Estimates for ideal, clean interfaces

[ML-r²SCAN+rVV10] Pn-3m silver oxide (100) on top of P42/mnm magnesium antimonate (100): ideal work of separation = 1.6 J/m²
[ML-r²SCAN+rVV10] Imm2 Cu2SnTe3(101) on top of P-3m1 CaCd2P2(0001) (remark: this method failed a lab check: work of separation): ideal work of separation = 0.8 J/m²
[ML-r²SCAN+rVV10] Fm-3m Co2MnSi(110) on top of I4/mcm dicobalt boride (101): ideal work of separation = 4.2 J/m²
[ML-r²SCAN+rVV10] Aem2 Ta3S2(010) on top of Pm-3m PrHg(110): ideal work of separation = 1.4 J/m²